* Ba0.5Sr0.5Zr0.25Hf0.75O3/LaScO3 heterostructure on Ba0.5Ca0.5SnO3(001): an ML model of a dielectric-dependent hybrid+SOC (remark: this method failed a lab check) CBM of LaScO3 relative to Ba0.5Sr0.5Zr0.25Hf0.75O3 0.81 eV
* β-AlGaO3/β-Al0.25In0.25Ga1.5O3 heterostructure on β-AlIn0.25Ga0.75O3(001): an ML model of a dielectric-dependent hybrid+SOC (remark: this method failed a lab check) CBM of β-Al0.25In0.25Ga1.5O3 relative to β-AlGaO3 -0.93 eV
* KTa0.75Sb0.25O3/Ba0.5Pb0.5SnO3 heterostructure on PbTiO3(001): an ML model of a dielectric-dependent hybrid+SOC (remark: this method failed a lab check) CBM of Ba0.5Pb0.5SnO3 relative to KTa0.75Sb0.25O3 -0.46 eV
* SrTiO3/K0.5Na0.5SbO3 on NdGaO3(001): an ML model of a dielectric-dependent hybrid+SOC (remark: this method failed a lab check) CBM of K0.5Na0.5SbO3 relative to SrTiO3 -1.81 eV
* PbSnO3/LaAl0.25Lu0.75O3 heterostructure on KTa0.75Nb0.25O3(001): an ML model of a dielectric-dependent hybrid+SOC (remark: this method failed a lab check) CBM of LaAl0.25Lu0.75O3 relative to PbSnO3 3.32 eV
* LaGa0.75Sc0.25O3/La0.5Y0.5LuO3 heterostructure on NdGaO3(001): an ML model of a dielectric-dependent hybrid+SOC (remark: this method failed a lab check) CBM of La0.5Y0.5LuO3 relative to LaGa0.75Sc0.25O3 0.52 eV
* Sr0.5Ca0.5ZrO3/NaTa0.25Sb0.75O3 heterostructure on Ba0.5Sr0.5TiO3(001): an ML model of a dielectric-dependent hybrid+SOC (remark: this method failed a lab check) CBM of NaTa0.25Sb0.75O3 relative to Sr0.5Ca0.5ZrO3 -2.30 eV
* β-AlGaO3/β-(Al0.75Ga0.25)2O3 heterostructure on β-AlIn0.25Ga0.75O3(010): an ML model of a dielectric-dependent hybrid+SOC (remark: this method failed a lab check) CBM of β-Al1.5Ga0.5O3 relative to β-AlGaO3 0.39 eV